These calculated values have been blurred a little, so none is exact

crystal & space group & system & theory & remark & result \\
\hline
hexagonal CSi & P6$_3$mc, No. 186 & Be$_{\mathrm{i}}$ diffusion, 4H, q=+2 & approximate HSE & - & migration barrier (within the (0 0 1) plane) 2.11 eV \\
cubic scandium oxide (Sc$_2$O$_3$) & Ia$\bar{3}$, No. 206 & In$_{\mathrm{i}}$ diffusion, bixbyite, q=+1 & approximate r²SCAN & - & migration barrier (in all three dimensions) 1.74 eV \\
zinc telluride (ZnTe) & - & Mg–vacancy pair moving on the Zn sublattice, q=-2 & approximate r²SCAN & - & migration barrier (in all three dimensions) 1.41 eV \\
W & Im-3m & Ge migration by the vacancy mechanism, bcc, on W's site, paired with a vacancy of W & approximate r²SCAN & - & migration barrier (in all three dimensions) 2.27 eV \\
cubic AsB & F$\bar{4}$3m, No. 216 & Ni$_{\mathrm{i}}$ diffusion, zinc-blende, q=0 & approximate HSE & - & migration barrier (in all three dimensions) 1.34 eV \\
tetragonal HfO$_4$Si & I4$_1$/amd, No. 141 & N–vacancy pair moving on the O sublattice, zircon-type, q=-1 & approximate r²SCAN & At the highest saddle the closed shell isn't the lowest electronic state & migration barrier (along [0 1 0]) 4.19 eV \\
hexagonal tungsten sulfide (WS$_2$) & P6$_3$/mmc, No. 194 & Be$_{\mathrm{i}}$ diffusion, bulk 2H, q=+2 & approximate HSE & - & migration barrier (within the (0 0 1) plane) 0.7 eV \\
gallium phosphide (GaP) & - & Pd$_{\mathrm{i}}$ diffusion, q=0 & approximate r²SCAN & - & migration barrier (in all three dimensions) 0.18 eV \\